Surrogate-model predictions

1. TaTe2(20-1) (C2/m)/Cs2TeBr6(111) (Fm-3m): ML-estimated r²SCAN+rVV10 (remark: this method failed a lab check: work of separation) work of separation 0.24 J/m²
2. IrO2(101) (P42/mnm)/MgB4(001) (Pnma): ML-estimated r²SCAN+rVV10 (remark: this method failed a lab check: work of separation) work of separation 4.21 J/m²
3. Ti4O5(100) (I4/m)/Mo2N(001) (I41/amd): ML-estimated r²SCAN+rVV10 work of separation 2.99 J/m²
4. GaSe(0001) (P-6m2)/NaLuS2(0001) (R-3m): ML-estimated r²SCAN+rVV10 work of separation 0.25 J/m²